Estimates, from a fitted model

# ML-estimated point of fusion [kelvins]; ML-estimated highest zone-centre phonon frequency [cm⁻¹]; ML-estimated thermal conductivity [W/(m K)]; ML-estimated enthalpy of formation [eV atom⁻¹]
CuNaSc$_2$Se$_4$ | 1400, 267, 1.7, -1.52
BrH$_3$Sr$_2$ | 1200, 1033, 2.6, -1.11
La3MnCCl3 | 1400, 456, 2.2, -1.67
Cl4S | 250, 533, 1.3, -0.30
Ga$_{11}$Ni$_2$ (space group Pm-3) | 620, 265, 37, -0.20
AlInMnS$_4$ | 1400, 424, 2.3, -1.05
DyHoO$_3$ | 2500, 621, 2.7, -3.89
Ni$_2$Ti | 1500, 334, 15, -0.37
Br$_2$CSc$_2$ | 1500, 591, 5.0, -1.55
Cu$_2$Ga | 900, 242, 100, -0.10
CeB2Os3 | 2500, 636, 15, -0.40
Al$_2$S | 1300, 384, 26, -0.62
Er6Sc23 | 1600, 214, 12, -0.12
GdO | 2800, 293, 16, -3.13
AsBaNaS$_3$ | 980, 392, 0.8, -1.29
Ir6Cd23 | 1000, 189, 17, -0.05
La$_2$Mo | 1100, 182, 4.0, 0.07
Li2CdGeSe4 | 1000, 372, 2.1, -0.86
CeO$_6$Rb$_8$ | 1100, 369, 1.2, -1.83
ClF$_5$ | 160, 879, 1.1, -0.71
Al$_3$Dy | 1600, 303, 48, -0.45
Br$_7$CsPr$_2$ | 960, 181, 0.42, -2.28
ClH$_3$Sr$_2$ | 1200, 1025, 2.9, -1.19
As$_3$Ru | 1400, 314, 10, -0.35